Neural-network predictions for real and hypothetical materials (not simulated directly):

Calculations on FeVNb2Ta6F2 (Amm2) with ML-DFT-r2SCAN yield a B/G ratio of 2.46. With ML-DFT-r2SCAN, we obtain for Li2SbAsO6 (R-3) a B/G ratio of 1.48.